Properties predicted by machine learning:

crystal	symmetry	method	effective hole mass [m0]
ZrU$_{2}$O$_{4}$Cl$_{8}$	P$\bar{1}$	ML-r2SCAN	5